Surrogate-model predictions

Compound; Functional; Remark; Result
Mg(0001) on top of LaAlO3(11−20); ML-estimated r2SCAN+rVV10; this method failed a lab check: a work of adhesion's change between two substrates; ideal work of separation (W_sep) 0.91 J m⁻²
hexagonal SrPd5(10-10) deposited on hexagonal Dy(0001); ML-estimated r2SCAN+rVV10; -; separation work 4.21 J m⁻²
cubic SrMg(100) deposited on monoclinic AlNbO4(001); ML-estimated r2SCAN+rVV10; this method failed a lab check: work of separation; separation work 0.97 J m⁻²
CuAu(101) on top of TiAl-ended Ti3AlC(111); ML-estimated r2SCAN+rVV10; this method has passed no lab check, and failed one on pairs that react; ideal work of separation (W_sep) 3.61 J m⁻²
monoclinic Ga4GeO8(001) deposited on cubic InP(110); ML-estimated r2SCAN+rVV10; -; separation work 0.75 J m⁻²
AgMg(110) on MoN(10−10) (δ-MoN structure); ML-estimated r2SCAN+rVV10; this method has passed no lab check, and failed one on pairs that react; ideal work of separation (W_sep) 2.02 J m⁻²
Zr(0001) on top of baddeleyite-type ZrO2(−111); ML-estimated r2SCAN+rVV10; this method failed a lab check: a work of adhesion's change between two substrates; ideal work of separation (W_sep) 2.38 J m⁻²
tetragonal Sn(101) deposited on NaCl-type NaH(100); ML-estimated r2SCAN+rVV10; this method failed a lab check: work of separation; separation work 0.38 J m⁻²